{"formula": "Sr3SnS4", "sg": "P1", "xc": "ML-r²SCAN and r²SCAN+rVV10", "low-frequency dielectric constant": 19.8}
{"formula": "Pb3Bi2Te6", "sg": "Pm-3m", "xc": "ML-DFT (r2SCAN)", "low-frequency dielectric constant": 204}
{"formula": "Ca2Al2SiSe2O13", "sg": "P-6m2", "xc": "ML-r²SCAN and HSE06", "low-frequency dielectric constant": 9.1}
{"formula": "Ca2HfO4", "sg": "Pbam", "xc": "ML-r²SCAN0", "low-frequency dielectric constant": 15.4}
{"formula": "GaGeTe", "sg": "R-3m", "xc": "ML-r²SCAN and r²SCAN+rVV10", "low-frequency dielectric constant": 11.9}
{"formula": "LiMg6GaO8", "sg": "Fm-3m", "xc": "ML-DFT (r2SCAN)", "low-frequency dielectric constant": 10.8}
{"formula": "TiV2O7", "sg": "Pa-3", "xc": "ML-DFT (r2SCAN)", "low-frequency dielectric constant": 38.0}
{"formula": "InFeS2O4F2", "sg": "C2/c", "xc": "ML-DFT (r2SCAN)", "low-frequency dielectric constant": 12.1}
{"formula": "CdBeS2", "sg": "I-42d", "xc": "ML-DFT (r2SCAN)", "low-frequency dielectric constant": 8.8}
{"formula": "Li3Y3SnS8", "sg": "R-3m", "xc": "ML-r²SCANh", "low-frequency dielectric constant": 18.3}
{"formula": "Bi2MoO6", "sg": "Pbca", "xc": "ML-hybrid DFT (HSE06)", "low-frequency dielectric constant": 53.7}
{"formula": "HfVO4", "sg": "C2/m", "xc": "ML-r²SCAN+U, with HSE06's ε∞", "low-frequency dielectric constant": 14.6}